ML-r2SCAN gives NaSr₂Mn₃AgN₄ (space group R3m) a largest gap in the phonon spectrum of 79 cm-1. ML-r2SCAN predicts that Sr₃Zn₄In₇Pt₃ (space group Pmmn) has a universal anisotropy of 0.18. ML-r2SCAN gives Cd₃In₂Si₆O₁₈ (space group P6/mcc) a cohesion energy of 5.5 eV per atom. ML-r2SCAN predicts that La₂CaZn₄Be₃ (space group P4̄m2) has a Drude plasma energy (maximum over directions) of 4.0 eV. ML-r2SCAN predicts that Ti₂NbPt (space group P4₂/mmc) has a cohesion energy calculated with SO coupling of 5.9 eV per atom. ML-r2SCAN gives KSc₃Cr₂O₈(OH)₆ (space group P1̄) a polaron mass for holes of 14 m_0. ML-r2SCAN gives BaNi₃Ag₂ (space group F222) a longitudinal sound velocity vL of 3.9 km/s. ML-r2SCAN predicts that AgBiCr₂O₈ (space group P3̄m1) has a r2SCAN band gap before spin-orbit correction of 2.0 eV. ML-r2SCAN predicts that Rb₂Ni₃Te₄ (space group Fmmm) (evaluated at temperature T = 300 K) has a lattice thermal conductivity including grain-boundary scattering (100 nm grains) of 0.9 W/(m·K). ML-r2SCAN+rVV10 gives Cs₂Fe₃S₄ (space group Ibam) a F_vib including zero-point energy at 600 K of -164 meV/atom. ML-r2SCAN+rVV10 gives Sn₅AsTe₄ (space group I4/m) a spectral reflectance R(λ) at 633 nm of 74 %. ML-r2SCAN+rVV10 gives P-6c2 BaTiSi3O9(0001) on P63mc BeO(10-10) a shortest nearest-neighbour distance across the interface of 1.5 Å. ML-r2SCAN gives LaSi₃B₆Pd₁₆ (space group P1) a single-crystal elastic constant C33 of 235 GPa. ML-r2SCAN gives CaMn2Pm2 (space group I4/mmm) (remark: probably metallic, and in good metals electrons carry most of the heat) an amorphous limit of the lattice thermal conductivity of 0.45 W/(m·K). ML-r2SCAN+rVV10 gives C-type Dy₂O₃(110) on monoclinic Cu₂GeS₃(010) a shortest nearest-neighbour distance across the interface of 1.8 Å. ML-r2SCAN+U predicts that Ba₃Cu₃PtO₈ (space group R3̄m) has an E(VB) − E(VB−1) in the spin channel of the valence-band maximum of 0.03 eV. ML-r2SCAN gives Er₆Zn₂₃ (space group Fm3̄m) a volume-normalised absorption cross-section of a small spherical particle in water over 400–700 nm of 12 μm²/μm³. ML-r2SCAN+rVV10 gives tetragonal SmSF(001) on orthorhombic SrGa₂Te₄(010) an interface dipole of 0.9 eV. ML-r2SCAN gives HfTi₃In₂ (space group P3̄m1) a minimum plasma frequency of 1.9 eV. ML-r2SCAN+rVV10 with HSE06 band edges gives monoclinic HfO₂(111̄) covered by rhombohedral Ni₃Se₂(101̄1), coincidence cell 2 (remark: this method failed a lab check) a hole barrier height of 3.4 eV. ML-r2SCAN gives Ta2AuB3 (space group Fmmm) an avg. Im ε_inter for λ from 800 to 2500 nm of 41. ML-HSE06 predicts that a B substitutional on C (BC) in ScAlCO (space group P6₃mc) (remark: further charges may be stable) has a charge-state transition level (0/1−) under the CBM of 1.4 eV. ML-r2SCAN gives LaPd₃In₂ (space group P3̄m1) an Im ε_inter at ħω = 3 eV of 9. ML-r2SCAN gives Pd₄IrZn₅ (space group P4/mmm) a spectral reflectance R(λ) at 633 nm of 59 %.